Values estimated by a neural network for materials that may not exist (not calculations):

ML-r2SCAN meta-GGA run on K2Ge4Ta4ON [P4/mmm] finished: shear modulus of elasticity = 39.3 GPa
ML-r2SCAN meta-GGA run on Ta3AlC2(0001) [R3m, #160] finished: workfunction = 4.73 eV